interface of Ge with AlxGa1−xAs (x = 0.875) on GaAs(001) by ML-HSE06 + spin-orbit coupling (remark: this method failed a lab check) -> valence band offset Ev(Ge) − Ev(Al0.875Ga0.125As) 1.15 eV
interface of InxGa1−xAs (x = 0.0625) with InP on GaAs(001) by ML-HSE06 + spin-orbit coupling (remark: this method failed a lab check) -> valence band offset Ev(In0.0625Ga0.9375As) − Ev(InP) 0.31 eV
In0.0625Ga0.9375As/In0.5625Al0.4375P on GaAs(001) by ML-HSE06 + spin-orbit coupling (remark: this method failed a lab check) -> valence band offset Ev(In0.0625Ga0.9375As) − Ev(In0.5625Al0.4375P) 0.72 eV
interface of AlxGa1−xSb (x = 0.6875) with In0.5Al0.5As0.3125Sb0.6875 on GaSb(001) by ML-HSE06 + spin-orbit coupling (remark: this method failed a lab check) -> valence band offset Ev(Al0.6875Ga0.3125Sb) − Ev(In0.5Al0.5As0.3125Sb0.6875) 0.02 eV
Ge0.875Sn0.125/Si0.5625Ge0.34375Sn0.09375 on Si0.4375Ge0.5625(001) by ML-HSE06 + spin-orbit coupling (remark: this method failed a lab check) -> valence band offset Ev(Ge0.875Sn0.125) − Ev(Si0.5625Ge0.34375Sn0.09375) 0.62 eV
GaAs0.5Sb0.5/In0.4375Al0.4375Ga0.125As0.0625P0.9375 on GaAs(001) by ML-HSE06 + spin-orbit coupling (remark: this method failed a lab check) -> valence band offset Ev(GaAs0.5Sb0.5) − Ev(In0.4375Al0.4375Ga0.125As0.0625P0.9375) 1.32 eV
interface of GaSb with InxAl1−xP (x = 0.9375) on InSb(001) by ML-HSE06 + spin-orbit coupling (remark: this method failed a lab check) -> valence band offset Ev(GaSb) − Ev(In0.9375Al0.0625P) 0.61 eV
interface of AlSb with Al0.6875Ga0.3125As0.1875Sb0.8125 on GaSb(001) by ML-HSE06 + spin-orbit coupling (remark: this method failed a lab check) -> valence band offset Ev(AlSb) − Ev(Al0.6875Ga0.3125As0.1875Sb0.8125) -0.07 eV
interface of InAs1−xSbx (x = 0.0625) with InxAl1−xSb (x = 0.1875) on GaAs0.8125Sb0.1875(001) by ML-HSE06 + spin-orbit coupling (remark: this method failed a lab check) -> valence band offset Ev(InAs0.9375Sb0.0625) − Ev(In0.1875Al0.8125Sb) -0.41 eV
In0.1875Ga0.8125As0.75Sb0.25/In0.875Al0.125As on InP(110) by ML-HSE06 + spin-orbit coupling (remark: this method failed a lab check) -> valence band offset Ev(In0.1875Ga0.8125As0.75Sb0.25) − Ev(In0.875Al0.125As) 0.18 eV
interface of AlAs1−xSbx (x = 0.25) with InxGa1−xAs (x = 0.5) on InAs(001) by ML-HSE06 + spin-orbit coupling (remark: this method failed a lab check) -> valence band offset Ev(AlAs0.75Sb0.25) − Ev(In0.5Ga0.5As) -0.18 eV
interface of InxAl1−xAs (x = 0.5625) with InxGa1−xP (x = 0.9375) on InP(001) by ML-HSE06 + spin-orbit coupling (remark: this method failed a lab check) -> valence band offset Ev(In0.5625Al0.4375As) − Ev(In0.9375Ga0.0625P) 0.21 eV